Estimated by a model fitted to DFT

When Se at the O position paired with a Li interstitial defect in monoclinic hafnia is calculated with ML-estimated DFT-HSE06, the binding energy Eb (neutral defects, positive = bound) is 0.29 eV.
We ran surrogate DFT-HSE06 on Ge at the Si position paired with interstitial Si in 4H-silicon carbide and found that its binding energy Eb ((Ge_{Si}-Si_{i})[2+] from Ge_{Si}[0] + Si_{i}[2+], positive = bound) is -0.1 eV.
When Re at the Al position paired with a Cl interstitial defect in alpha-aluminum oxide (R-3c, rhombohedral) is calculated with ML-estimated DFT-HSE06, the binding energy Eb (Fermi level at the valence band maximum, positive = bound) is -2.09 eV.